# Neural-network predictions

When Ge₃Se₈Sn₉Te₄ in P1̄, #2 is calculated with ML-HSE, the electronic permittivity is 20.7.
When Sr14Sn3As12 in R3 is calculated with ML-r²SCAN and r²SCAN+rVV10, the electronic permittivity is 9.4.
We ran ML-r²SCAN on BiOF in R-3m and found that its electronic permittivity by r2SCAN is 4.56.
When Ac₉Cs₂O₁₇S₂ in C2, #5 is calculated with ML-r²SCANh, the electronic permittivity is 3.59.
When KO₅PV in Aem2, #39 is calculated with ML-r²SCAN+U and HSE06, the electronic permittivity is 2.97.
We ran ML-HSE on Al₂As₄Ca₂NaRb in Pna2₁, #33 and found that its electronic permittivity is 7.29.
We ran ML-r²SCAN on PS₂SbSe in Pnma, #62 and found that its electronic permittivity by r2SCAN is 9.5.
We ran ML-r²SCAN on NiZr2O5 in C2/c and found that its electronic permittivity is 4.94.
When BrI₂K₃ in P3̄m1, #164 is calculated with ML-r²SCAN, the electronic permittivity by r2SCAN is 2.67.
When CuF₆Hf in P1̄, #2 is calculated with ML-HSE, the electronic permittivity is 2.19.
When B₆HfO₁₈Ra₆Zn in R3̄, #148 is calculated with ML-HSE06, on the structure from r²SCANh, the electronic permittivity in HSE06 is 3.18.
We ran ML-HSE on As₂O₅S₂Ti₂ in I4/mmm, #139 and found that its electronic permittivity is 6.25.
When Ba₃NaO₆Ta in R3̄c, #167 is calculated with ML-r²SCAN, the electronic permittivity by r2SCAN is 3.85.
When CaPo in Fm3̄m, #225 is calculated with ML-HSE, the electronic permittivity is 6.81.
When As₂O₆Se in P2₁2₁2, #18 is calculated with ML-r²SCAN, the electronic permittivity by r2SCAN is 3.60.
We ran ML-HSE on Li6MgCl8 in Fm-3m and found that its electronic permittivity is 2.75.
When AgCa₂F₅ in Cmcm, #63 is calculated with ML-HSE, the electronic permittivity is 2.11.
When LiAgAs3 in P-1 is calculated with ML-HSE06, on the structure from r²SCANh, the electronic permittivity in HSE06 is 12.0.
When F₆MgMn in R3̄, #148 is calculated with ML-r²SCAN+U and PBEsol+U, the electronic permittivity is 2.57.
We ran ML-r²SCAN0 on Na₂O₉Ti₄ in P3̄c1, #165 and found that its electronic permittivity is 3.97.
When Cu₉H₂O₂₀P₄ in P1̄, #2 is calculated with ML-r²SCAN, the electronic permittivity is 3.99.
We ran ML-r²SCAN on BrCsI₂Mg in Pnma, #62 and found that its electronic permittivity by r2SCAN is 3.38.
When O₆SbSr₂Y in R3̄, #148 is calculated with ML-r²SCAN, the electronic permittivity is 3.68.
When GeO₄Pb₂ in Pnma, #62 is calculated with ML-HSE, the electronic permittivity is 4.27.